Values estimated by a neural network for possibly hypothetical materials (not simulated directly)

crystal  functional  remark  energy of formation ΔEf [eV/atom]
amorphous Sn58Zn18Al13Ga11 oxide  ML-r2SCAN+rVV10  a learned potential made the glass  -1.92
melt-quenched amorphous iron-zirconium-silicon (85 at.% Fe, 6 at.% Zr and 9 at.% Si)  ML-r2SCAN  a learned potential made the glass  0.02
glassy Ta18Y14.8O67.2  ML-r2SCAN+rVV10  a learned potential made the glass  -3.42
glassy Ca17Al14.5Si9.9O58.6  ML-r2SCAN+rVV10  a learned potential made the glass  -3.25
glassy Nb18.5Hf11.8O69.7  ML-r2SCAN+rVV10  a learned potential made the glass  -3.16
glassy In19.7Zn14.1Ga9O57.2  ML-r2SCAN+rVV10  a learned potential made the glass  -1.75
melt-quenched amorphous molybdenum-nickel-phosphorus (54 at.% Mo, 11 at.% Ni and 35 at.% P)  ML-r2SCAN  a learned potential made the glass  -0.28
amorphous C58N14Si18B10 at 2.788 g/cm³  ML-r2SCAN+rVV10  a learned potential made the glass  0.14
amorphous Zr43Al30Si20Hf7 oxide  ML-r2SCAN+rVV10  a learned potential made the glass  -3.39
glassy silicon-antimony-tellurium-selenium (10 at.% Si, 6 at.% Sb, 47 at.% Te and 37 at.% Se)  ML-r2SCAN+rVV10  a learned potential made the glass  -0.05
glassy SiB0.056N0.067 (1.791 g/cm3)  ML-r2SCAN+rVV10  a learned potential made the glass  0.33
glassy Al25.1Ge12.4O62.5  ML-r2SCAN+rVV10  a learned potential made the glass  -2.66
glassy aluminum-antimony-selenium (50 at.% Al, 33 at.% Sb and 17 at.% Se)  ML-r2SCAN+rVV10  a learned potential made the glass  -0.28
amorphous Hf71Si21W8 oxide  ML-r2SCAN+rVV10  a learned potential made the glass  -3.37
glassy indium-germanium-selenium-sulfur (5 at.% In, 18 at.% Ge, 34 at.% Se and 43 at.% S)  ML-r2SCAN+rVV10  a learned potential made the glass  -0.17
amorphous Si69B21Hf10 oxide  ML-r2SCAN+rVV10  a learned potential made the glass  -2.95
glassy La19.5Hf12.5Sr7O61.1  ML-r2SCAN+rVV10  a learned potential made the glass  -3.65
amorphous Ge28As17Se55  ML-r2SCAN+rVV10  a learned potential made the glass  -0.13
glassy germanium-silicon-sulfur (58 at.% Ge, 25 at.% Si and 17 at.% S)  ML-r2SCAN+rVV10  a learned potential made the glass  0.02
glassy Hf21.8Sr9.4La6.4O62.5  ML-r2SCAN+rVV10  a learned potential made the glass  -3.66
amorphous Si47La31Sc22 oxynitride with 8% N  ML-r2SCAN+rVV10  a learned potential made the glass  -3.27
amorphous Ta56B27La17 oxide  ML-r2SCAN+rVV10  a learned potential made the glass  -3.04
glassy Zn27.7Si14.9O57.4  ML-r2SCAN+rVV10  a learned potential made the glass  -2.19
melt-quenched amorphous (TiO₂)₀.₇₄₄(La₂O₃)₀.₁₁₆(BaO)₀.₀₉₃(Al₂O₃)₀.₀₄₇  ML-r2SCAN+rVV10  a learned potential made the glass  -3.46
glassy Al24Hf17.4O34N24.6  ML-r2SCAN+rVV10  a learned potential made the glass  -2.57
glassy Hf20.8Al6.5Nb4.4La2.4O65.9  ML-r2SCAN+rVV10  a learned potential made the glass  -3.54
glassy zinc-germanium-tellurium (18 at.% Zn, 18 at.% Ge and 64 at.% Te)  ML-r2SCAN+rVV10  a learned potential made the glass  -0.07
glassy AlSi4 (2.397 g/cm3)  ML-r2SCAN+rVV10  a learned potential made the glass  0.20
glassy In22.7Zn8.5Sn5.7Al3.7O59.4  ML-r2SCAN+rVV10  a learned potential made the glass  -1.86
glassy Mg29.4Zr10.3B7O39.5N13.9  ML-r2SCAN+rVV10  a learned potential made the glass  -2.52
glassy tin-selenium-sulfur (7 at.% Sn, 5 at.% Se and 88 at.% S)  ML-r2SCAN+rVV10  a learned potential made the glass  0.02
glassy tin-germanium-tellurium (28 at.% Sn, 23 at.% Ge and 49 at.% Te)  ML-r2SCAN+rVV10  a learned potential made the glass  -0.03